ML estimates for known or invented materials (not simulated directly):

formula, space group, case, functional, remark, result
CdCu2As2, P-3m1, -, ML-r2SCAN+rVV10, -, bulk modulus B 87 GPa
Zn2Cr2NiWO12, P1, -, ML-r2SCAN meta-GGA, -, electronic part of the relative permittivity at the r²SCAN level 5.21
ordered Na0.5Li0.5Be7N5, P1, -, ML-r2SCAN meta-GGA, -, electronic part of the relative permittivity at the r²SCAN level 4.16
TlLiPtCl6, P312, -, ML-HSE06 hybrid DFT, -, predicted bandgap energy 2.66 eV
1L-α-In2Se3 (tetrahedral In down) supported on TaSe2, -, -, ML-r2SCAN+rVV10, -, unrelaxed work of separation W_sep 0.24 J m⁻²
(001)-oriented EuAl surface, Pmmn, -, an ML model of the study of adsorption in HSE06+D4 (starting from r2SCAN's structures), -, H adsorption energy (HSE06+D4) -0.57 eV
a-SiO2/a-HfO2 heterostructure with a ternary oxide interlayer of 75 cation% Pa and 25 cation% Sr, -, -, ML-r2SCAN meta-GGA, a learned potential made the glass; this method failed a lab check; the HfO2 is largely crystalline, shift in threshold voltage -0.366 V
CaScTe2, P63/mmc, -, ML-r2SCAN+rVV10, -, intraband plasma frequency 2.67 eV
β-Al0.25In0.25Ga1.5O3/β-Al0.75Ga1.25O3 on β-Ga2O3(001), -, -, an ML model of a dielectric-dependent hybrid + SOC, this method failed a lab check, hole barrier from β-Al0.25In0.25Ga1.5O3 into β-Al0.75Ga1.25O3 0.06 eV
La0.93Y0.07O1.5 glass, -, -, ML-r2SCAN meta-GGA, a learned potential made the glass, zero-frequency dielectric constant 25.9
(010)-oriented CoPd2O2 surface, Ibam, -, ML-RPBE, -, E_ads of CH3 (RPBE) 0.82 eV
HoPd2Si2, C2/c, -, ML-r2SCAN meta-GGA, -, intraband plasma frequency 4.02 eV
"Ga2O3-TiO2-Nb2O5 glass (34.8 mol% Ga2O3 and 10.1 mol% Nb2O5, balance TiO2)", -, -, ML-r2SCAN with HSE06's shift, a learned potential made the glass; this method failed a lab check, predicted band gap energy by the Tauc method 4.26 eV
Ta4GaAgN8, P212121, "(001) surface, from the bulk band edges", ML-HSE06 hybrid DFT, -, ionisation energy 6.17 eV
LiYCl4, I41/a, -, ML-r2SCAN meta-GGA, -, total (electronic + ionic) dielectric constant 8.7
(110)-oriented Ni3Bi2S2 surface, I213, -, ML-r2SCAN+rVV10, -, specific surface energy 0.85 J m⁻²
β-Ga2O3/β-(Al0.75Ga0.25)2O3 heterojunction grown on β-Al0.25Ga1.75O3(001), -, -, an ML model of a dielectric-dependent hybrid + SOC, this method failed a lab check, electron barrier from β-Ga2O3 into β-Al1.5Ga0.5O3 1.30 eV
Pb(001) on HfSiO4(101) (zircon structure), -, -, ML-r2SCAN+rVV10, this method failed a lab check, separation work 0.63 J m⁻²
"HfO2-B2O3-SiO2 glass (15.7 mol% SiO2 and 12.4 mol% B2O3, balance HfO2)", -, -, ML-r2SCAN meta-GGA, a learned potential made the glass, zero-frequency dielectric constant 12.7
amorphous B82C13N5 at 2.372 g/cm³, -, -, ML-r2SCAN+rVV10, a learned potential made the glass, ΔE_f 0.15 eV/atom
AgCdAlSe3, Cm, antisite Cd on the Al sublattice (Cd_Al), ML-HSE06 hybrid DFT, further charges may be stable, ε(0/−) − E_v 0.10 eV
LaMgTiN3, P212121, "Mg migration by the interstitial mechanism, charge: 3, path: the easiest", ML-r2SCAN on a learned potential's paths, -, activation barrier for hopping 0.49 eV
Cu2CdSiTe4, I-42m, substitutional In impurity at the Cd site (In_Cd), ML-HSE06 hybrid DFT, further charges may be stable, ε(+/0) − E_v 1.16 eV
(10-12)-oriented Nb2SnB surface, P63/mmc, -, ML-r2SCAN+rVV10, -, WF 3.72 eV
La2Zr5C3SeO3, F222, -, ML-DFT (PBEsol), -, resistivity ρ at 300 K 34.9 uOhm cm
Os(0001) bonded to NaCl(110) (rock salt type), -, -, ML-r2SCAN+rVV10 with HSE06 band edges, -, Schottky barrier height for electrons 2.84 eV
B10H16S, P21, -, ML-r2SCAN+rVV10, -, predicted bandgap energy 4.71 eV
AuSbO3, C2/m, -, ML-r2SCAN meta-GGA, -, bulk modulus B 81 GPa
ordered LaY3Si2Se0.5S1.5, I41/amd, -, ML-r2SCAN+rVV10, -, modulus of rigidity 52 GPa
ordered Cd0.2Zn0.8Te0.8Se0.2, Imm2, substitutional Al impurity at the Zn site (Al_Zn), ML-r2SCAN+rVV10 with HSE06 band edges, further charges may be stable, ε(+/0) − E_v 2.00 eV
CsLuW2O8, P-3m1, -, ML-r2SCAN meta-GGA, -, modulus of rigidity 15.3 GPa
(112)-oriented Ti3MnRh12 surface, P4/mmm, -, ML-RPBE, -, adsorption energy of atomic hydrogen at the GGA-RPBE level -0.61 eV